Machine-learning estimates, not calculations

We ran ML-predicted r²SCAN+rVV10 on an orthorhombic Sb2Se3(100)/cubic PtP2(100) stack and found that its work of separation is 0.7 J/m².